Rough figures, taken from calculations and perturbed at random.

Question: For a Cl atom occupying a S lattice site next to a W atom occupying a Mo lattice site in 2H-MoS₂ (#194), what is the relative energy of the most stable configuration found at 5.08 Å separation (q = +1, closest pair set to zero) in approximate DFT-r2SCAN? Answer: 0.1 eV.
Method: approximate DFT-r2SCAN; property: relative energy of the most stable configuration found at 5.67 Å separation (q = +2, closest pair set to zero); structure: a Te atom occupying an As lattice site next to a Te atom occupying an As lattice site in gallium arsenide (GaAs); value: -0.25 eV.
The approximate DFT-r2SCAN data give the relative energy of the most stable configuration found at 3.85 Å separation (q = 0, closest pair set to zero) for a substitutional C atom next to a monovacancy in Si as 0.25 eV.
Applied to a N atom occupying an O lattice site next to a missing O atom in rhombohedral LaAlO₃ (#167), approximate DFT-r2SCAN gives the relative energy of the most stable configuration found at 4.74 Å separation (q = +1, closest pair set to zero) as 0.18 eV.
If approximate DFT-r2SCAN is used for a substitutional Al atom next to a substitutional In atom in Si, the resulting relative energy of the most stable configuration found at 5.45 Å separation (q = -2, closest pair set to zero) is -0.5 eV.
Note that the approximate DFT-r2SCAN relative energy of the most stable configuration found at 4.98 Å separation (q = 0, closest pair set to zero) for a F atom occupying an O lattice site next to a Lu atom occupying a Hf lattice site in monoclinic HfO₂ (#14) is 0.20 eV.
When a C atom occupying an O lattice site next to a Ga atom occupying a Zr lattice site in monoclinic ZrO₂ is treated with approximate DFT-r2SCAN, the relative energy of the most stable configuration found at 4.94 Å separation (q = -3, closest pair set to zero) is 0.54 eV.
Here the relative energy of the most stable configuration found at 4.02 Å separation (q = -2, closest pair set to zero) for N on O's site next to Y on Hf's site in monoclinic HfO2 (P21/c) is given by approximate DFT-r2SCAN as -0.15 eV.
Our approximate DFT-r2SCAN estimate of the relative energy of the most stable configuration found at 3.43 Å separation (q = +1, closest pair set to zero) for a Ca atom occupying an Al lattice site next to a missing O atom in sapphire (Al₂O₃) is 1.5 eV.
According to approximate DFT-r2SCAN, the relative energy of the most stable configuration found at 4.36 Å separation (q = 0, closest pair set to zero) for a missing C atom next to a missing C atom in 4H-SiC equals about 2.09 eV.
The table lists the approximate DFT-r2SCAN relative energy of the most stable configuration found at 3.92 Å separation (q = -1, closest pair set to zero) for a F atom occupying an O lattice site next to a Mg atom occupying a Hf lattice site in baddeleyite-type HfO₂ as about 0.42 eV.
Estimated relative energy of the most stable configuration found at 5.67 Å separation (q = 0, closest pair set to zero) for Si on Ga's site next to Zn on Ga's site in zinc-blende GaAs (F-43m) (approximate DFT-r2SCAN): about -0.08 eV.
Question: For a Cl atom occupying a S lattice site next to a missing S atom in tungstenite (WS₂) (#194), what is the relative energy of the most stable configuration found at 4.44 Å separation (q = +1, closest pair set to zero) in approximate DFT-r2SCAN? Answer: about 0.42 eV.
Going by approximate DFT-r2SCAN, the relative energy of the most stable configuration found at 4.37 Å separation (q = -1, closest pair set to zero) for a Li atom occupying an Al lattice site next to a Ti atom occupying an Al lattice site in aluminum nitride (AlN) should be about 0.36 eV.
The approximate DFT-r2SCAN data give the relative energy of the most stable configuration found at 4.05 Å separation (q = -3, closest pair set to zero) for a C atom occupying an O lattice site next to a Ga atom occupying a Zr lattice site in monoclinic ZrO₂ as about 0.69 eV.
Question: For an Al atom occupying a Hf lattice site next to a N atom occupying an O lattice site in o-HfO₂ (#29), what is the relative energy of the most stable configuration found at 4.42 Å separation (q = -2, closest pair set to zero) in approximate DFT-r2SCAN? Answer: -0.10 eV.
The approximate DFT-r2SCAN prediction for the relative energy of the most stable configuration found at 4.52 Å separation (q = -4, closest pair set to zero) of a C atom occupying an O lattice site next to a Ca atom occupying a Zr lattice site in monoclinic ZrO₂ (#14) is -0.55 eV.
With approximate DFT-r2SCAN, the relative energy of the most stable configuration found at 4.43 Å separation (q = -3, closest pair set to zero) for C on O's site next to La on Hf's site in HfZrO4 (Pc, an ordered alloy) is -0.51 eV.
